ML-r2SCAN+rVV10 with HSE06 band edges predicts that trigonal Si₃N₄(101̄0) with a tetragonal NbAs(103) overlayer (remark: this method failed a lab check) has an n-type SBH of 4.34 eV.

ML-r2SCAN+rVV10 gives Bi₀.₇₁Ti₀.₂₉O₁.₆₄₅ glass (remark: a learned potential made the glass) a ρ of 7.59 g/cm^3.